Estimates for ideal, clean interfaces

Pm-3m SrTl(111) on Pnnm OsSb2(101) by ML-estimated r²SCAN+rVV10 (remark: this method failed a lab check: work of separation) => work of interfacial separation 1.87 J/m²
TmTl(111) [Pm3̄m] on a CaNb₂O₄(010) [Pbcm] substrate by ML-estimated r²SCAN+rVV10 (remark: this method failed a lab check: work of separation) => work of interfacial separation 1.66 J/m²
Nb(110) [Im3̄m] on a Sc₅Si₃(0001) [P6₃/mcm] substrate by ML-estimated r²SCAN+rVV10 => work of interfacial separation 3.43 J/m²
Sn(101) [I4₁/amd] on a Si(111) [Fd3̄m] substrate by ML-estimated r²SCAN+rVV10 (remark: this method failed a lab check: work of separation) => work of interfacial separation 2.04 J/m²
Zr₉S₂(001) [I4₁/amd] on a SrIn₂O₄(001) [Pnma] substrate by ML-estimated r²SCAN+rVV10 (remark: this method failed a lab check: work of separation) => work of interfacial separation 3.05 J/m²
MoO₂(101) [P4₂/mnm] on a ScPd₃(110) [Pm3̄m] substrate by ML-estimated r²SCAN+rVV10 => work of interfacial separation 2.55 J/m²
Pm-3m ZrIr3(110) on P-3m1 HfTe2(0001) by ML-estimated r²SCAN+rVV10 => work of interfacial separation 1.8 J/m²
Ti₅Si₄(001) [P4₁2₁2] on a BaHI(001) [P4/nmm] substrate by ML-estimated r²SCAN+rVV10 (remark: this method failed a lab check: work of separation) => work of interfacial separation 0.73 J/m²